GeHf<sub>2</sub>N<sub>7</sub>Sr<sub>4</sub>Zn (Pc), neutral vacancy on the N sublattice, N-rich chemical potentials by ML-DFT (r2SCAN) => ΔE<sub>f</sub> 1.94 eV
non-crystalline Hf<sub>0.59</sub>La<sub>0.25</sub>Al<sub>0.16</sub>O<sub>1.795</sub> by ML-r²SCAN+rVV10 (remark: a learned potential made the glass) => formation energy per atom -3.69 eV atom⁻¹
Cd<sub>2</sub>Cr<sub>2</sub>Mn<sub>3</sub>O<sub>12</sub>Pb (P1) by ML-hybrid DFT (HSE06) => electronic dielectric constant 6.67
non-crystalline Al<sub>0.55</sub>Pb<sub>0.26</sub>Zr<sub>0.11</sub>Sr<sub>0.08</sub>O<sub>1.385</sub> by ML-r²SCAN+rVV10 (remark: a learned potential made the glass) => formation energy per atom -2.85 eV atom⁻¹
GdO<sub>3</sub>Rh (Pnma) by ML-DFT (r2SCAN) => bulk modulus B<sub>0</sub> 205 GPa
IrOsSi4 (P-6m2), (20-21) surface by ML-DFT (r2SCAN) => specific surface energy 1.53 J/m²
non-crystalline Si<sub>0.16</sub>P<sub>0.84</sub> by ML-r²SCAN+D3 (remark: a learned potential made the glass) => formation energy per atom -0.32 eV atom⁻¹
Au<sub>2</sub>Cu<sub>4</sub>K (P4<sub>2</sub>/mnm) by ML-DFT-PBEsol => elastic shear modulus 30.9 GPa